A fitted model's guesses for known or invented materials (not simulated directly):

With ML-r²SCAN+rVV10 with HSE06 band edges, we obtain for a cubic ScSe (100)/cubic PbSe (100) stack (remark: this method failed a lab check) an electron Schottky barrier of -0.72 eV.

With ML-r²SCAN+rVV10 with HSE06 band edges, we obtain for P63/mmc Ti3SiC2(10-12) on I41/amd HfSiO4(101) (remark: this method failed a lab check) an electron Schottky barrier of 2.66 eV.

With ML-r²SCAN+rVV10 with HSE06 band edges, we obtain for a cubic ScS (100)/tetragonal Ba4Sb2O (001) stack (remark: this method failed a lab check) an electron Schottky barrier of -0.06 eV.

Calculations on Pm-3m ThRh3(100) on Fm-3m MnSe(100) with ML-r²SCAN+rVV10 with HSE06 band edges (remark: this method failed a lab check) yield an electron Schottky barrier of 1.22 eV.

With ML-r²SCAN+rVV10 with HSE06 band edges, we obtain for a cubic ScSb (100)/trigonal AgScSe2 (10-14) stack (remark: this method failed a lab check) an electron Schottky barrier of 0.58 eV.

Calculations on I4/mmm In(110) on Pnnm CaCl2(110) with ML-r²SCAN+rVV10 with HSE06 band edges (remark: this method failed a lab check) yield an electron Schottky barrier of 2.54 eV.

With ML-r²SCAN+rVV10 with HSE06 band edges, we obtain for a body-centered cubic Nb (110)/tetragonal Sr4As2O (001) stack (remark: this method failed a lab check) an electron Schottky barrier of -0.05 eV.

With ML-r²SCAN+rVV10 with HSE06 band edges, we obtain for an orthorhombic YSi (001)/rhombohedral CdCl2 (0001) stack (remark: this method failed a lab check) an electron Schottky barrier of 0.12 eV.

Calculations on a tetragonal FePt (001)/B1 LiF (100) stack with ML-r²SCAN+rVV10 with HSE06 band edges (remark: this method failed a lab check) yield an electron Schottky barrier of 5.55 eV.

With ML-r²SCAN+rVV10 with HSE06 band edges, we obtain for a face-centered cubic Ac (100)/orthorhombic LaAsTe (001) stack (remark: this method failed a lab check) an electron Schottky barrier of -0.15 eV.

Calculations on a hexagonal Zn (0001)/tetragonal MgF2 (101) stack with ML-r²SCAN+rVV10 with HSE06 band edges (remark: this method failed a lab check) yield an electron Schottky barrier of 2.86 eV.

Calculations on Fd-3m YRh2(110) on C2/c Bi2Ti4O11(100) with ML-r²SCAN+rVV10 with HSE06 band edges (remark: this method failed a lab check) yield an electron Schottky barrier of 0.38 eV.

Calculations on a face-centered cubic Al (100)/orthorhombic LaYO3 (110) stack with ML-r²SCAN+rVV10 with HSE06 band edges (remark: this method failed a lab check) yield an electron Schottky barrier of 2.32 eV.

Calculations on a body-centered cubic Nb (110)/orthorhombic In4Se3 (010) stack with ML-r²SCAN+rVV10 with HSE06 band edges (remark: this method failed a lab check) yield an electron Schottky barrier of 0.11 eV.

Calculations on Pm-3m RuAl(100) on R-3 SrPdF6(01-12) with ML-r²SCAN+rVV10 with HSE06 band edges (remark: this method failed a lab check) yield an electron Schottky barrier of 0.78 eV.

With ML-r²SCAN+rVV10 with HSE06 band edges, we obtain for an orthorhombic ZrSi (111)/triclinic In4Sn3O12 (001) stack (remark: this method failed a lab check) an electron Schottky barrier of -0.54 eV.